Machine-learning estimates, not calculations

crystal & space group & case & method & remark & result \\
\hline
polar orthorhombic HfO2 & Pca21 & P_O-Re_Hf complex & ML-estimated HSE06 & shallow levels aren't counted & transition level below conduction band (-3/-4) 0.64 eV \\
SiC & F-43m & N hopping via vacancies, 3C, on Si's site, paired with a vacancy of Si, charge +1 & ML-predicted r2SCAN & - & migration energy 6.79 eV \\